Approximate values from a learned model (not simulated directly).

Calculations on Cr₂ZnGe (Pmmn, #59) with ML-r2SCAN yield a G of 56 GPa.